ML estimates (not calculations):

crystal	symmetry	case	theory	remark	transition level above valence band (0/-1) [eV]
Sr3Ga2P4	C2/c	C_P	ML-HSE06	further charges may be stable	0.25
LiSrSbS3	P21/c	Sr vacancy	ML-r²SCAN+rVV10 with HSE06 band edges	further charges may be stable	0.60
CdPtF6	R-3	Fe_Pt	ML-r²SCAN with HSE06 band edges	further charges may be stable	2.43
InPO4	Cmcm	F_O	ML-DD-RSH-CAM	further charges may be stable	5.96
C12H13NO2	P2_1	N_C	ML-r²SCAN with HSE06 band edges	further charges may be stable	2.48
Mg2SiSe4	Pnma	Si_Se	ML-r²SCAN with HSE06 band edges	further charges may be stable	1.97
Sr3Zn2Cu2Sb4O17	P-1	H_i	ML-DD-RSH-CAM	further charges may be stable	5.09
Cs2CuCdGaS4	Ima2	Fe_Cd	ML-DD-RSH-CAM	further charges may be stable	3.45
Sr6CaHf(BO3)6	R-3	N_O	ML-r²SCAN with HSE06 band edges	further charges may be stable	2.36
AgS2	P4_32_12	N_S	ML-HSE06	further charges may be stable	0.80
B7AsP6	C2	V_P	ML-DD-RSH-CAM	further charges may be stable	1.21
ordered MgBr0.5Cl1.5	R-3m	Pd_Mg	ML-r²SCAN+rVV10 with HSE06 band edges	further charges may be stable	4.29
YN	P63mc	Cd on Y's site	ML-HSE06	further charges may be stable	0.40
BaRhF5	P2_12_12_1	V_F	ML-r²SCAN with HSE06 band edges	further charges may be stable	3.18
Hf7SnO16	P1	C on O's site	ML-HSE06	further charges may be stable	3.25
MgAl2S4	R-3m	Li_Mg	ML-DD-RSH-CAM	further charges may be stable	0.90